formula & functional & remark & Young's modulus [GPa] \\
\hline
amorphous Ga$_{0.76}$Zr$_{0.24}$ (density 1.807 g/cm³) & ML-r2SCAN+rVV10 & a learned potential made the glass & 83 \\
amorphous Co61Ni13Si26 & ML-r²SCAN & a learned potential made the glass; the modulus is about 15% above a fully relaxed glass's & 168 \\
amorphous Al$_{0.4}$In$_{0.4}$Zn$_{0.12}$Sn$_{0.08}$O$_{1.48}$ & ML-r2SCAN+rVV10 & a learned potential made the glass & 120 \\
amorphous Ti83Zn13Ta4 oxide & ML-r2SCAN+rVV10 & a learned potential made the glass & 120 \\
amorphous Ta$_{0.86}$Si$_{0.14}$O$_{2.43}$ & ML-r2SCAN+rVV10 & a learned potential made the glass & 87 \\
amorphous La$_{0.59}$Al$_{0.41}$O$_x$ & ML-r2SCAN+rVV10 & a learned potential made the glass & 89 \\
amorphous Mo$_{0.54}$Si$_{0.4}$H$_{0.06}$ (density 2.506 g/cm³) & ML-r2SCAN+rVV10 & a learned potential made the glass & 215 \\
amorphous Ta$_{0.85}$Al$_{0.11}$Nb$_{0.04}$O$_{2.39}$ & ML-r2SCAN+rVV10 & a learned potential made the glass & 91 \\
amorphous Ti$_{0.81}$Mg$_{0.13}$Zr$_{0.06}$O$_{1.87}$ & ML-r2SCAN+rVV10 & a learned potential made the glass & 125 \\
amorphous H$_{0.38}$N$_{0.25}$B$_{0.21}$La$_{0.16}$ (density 2.051 g/cm³) & ML-r2SCAN+rVV10 & a learned potential made the glass & 94 \\
amorphous (SiO2)0.491(TiO2)0.339(Al2O3)0.17 & ML-r2SCAN+rVV10 & a learned potential made the glass & 86 \\
amorphous H39C44B17 at 1.324 g/cm³ & ML-r2SCAN+rVV10 & a learned potential made the glass & 51.3 \\
amorphous As$_{0.45}$S$_{0.26}$In$_{0.2}$Te$_{0.09}$ & ML-r2SCAN+rVV10 & a learned potential made the glass & 31.6 \\
amorphous C29Si66B5 at 1.547 g/cm³ & ML-r2SCAN+rVV10 & a learned potential made the glass & 57 \\
amorphous Ge$_{0.6}$S$_{0.31}$Al$_{0.09}$ & ML-r2SCAN+rVV10 & a learned potential made the glass & 67 \\
amorphous Si$_{0.47}$H$_{0.46}$Ni$_{0.07}$ (density 1.798 g/cm³) & ML-r2SCAN+rVV10 & a learned potential made the glass & 49.2 \\
amorphous W$_{0.64}$Ge$_{0.36}$O$_{2.64}$ & ML-r2SCAN+rVV10 & a learned potential made the glass & 38.2 \\
amorphous Hf$_{0.49}$Al$_{0.25}$Zr$_{0.24}$Si$_{0.02}$O$_{1.88}$ & ML-r2SCAN+rVV10 & a learned potential made the glass & 147 \\
amorphous Al39N41Si12Y8 at 2.898 g/cm³ & ML-r2SCAN+rVV10 & a learned potential made the glass & 252 \\
amorphous Zn30Hf29Ti24Al17 oxide & ML-r2SCAN+rVV10 & a learned potential made the glass & 125 \\
amorphous Hf$_{0.79}$Ge$_{0.21}$O$_x$ & ML-r2SCAN+rVV10 & a learned potential made the glass & 132 \\
amorphous lanthanum hafnium zirconium oxynitride (La$_{0.78}$Hf$_{0.14}$Zr$_{0.08}$O$_{0.267}$N$_{0.895}$) & ML-r2SCAN+rVV10 & a learned potential made the glass & 73 \\
amorphous Co$_{0.47}$B$_{0.29}$Fe$_{0.17}$Zr$_{0.07}$ & ML-r²SCAN & a learned potential made the glass; the modulus is about 15% above a fully relaxed glass's & 192 \\
amorphous Al$_{0.54}$Nb$_{0.4}$Zr$_{0.06}$O$_{1.93}$ & ML-r2SCAN+rVV10 & a learned potential made the glass & 115 \\
amorphous Al32Mg32Fe19Bi17 oxide & ML-r2SCAN+rVV10 & a learned potential made the glass & 100 \\
amorphous S$_{0.5}$Se$_{0.39}$Ge$_{0.11}$ & ML-r2SCAN+rVV10 & a learned potential made the glass & 11.0 \\
amorphous Hf$_{0.83}$Te$_{0.17}$O$_x$ & ML-r2SCAN+rVV10 & a learned potential made the glass & 122 \\
amorphous Ta50Sc38Ti8La4 oxide & ML-r2SCAN+rVV10 & a learned potential made the glass & 110 \\
amorphous Ni$_{0.76}$Si$_{0.18}$Ta$_{0.06}$ & ML-r²SCAN & a learned potential made the glass; the modulus is about 15% above a fully relaxed glass's & 134 \\
amorphous Hf58Y42 oxide & ML-r2SCAN+rVV10 & a learned potential made the glass & 133 \\
amorphous P$_{0.56}$Ti$_{0.44}$O$_{2.28}$ & ML-r2SCAN+rVV10 & a learned potential made the glass & 68 \\
amorphous Ta74Al26 oxide & ML-r2SCAN+rVV10 & a learned potential made the glass & 95 \\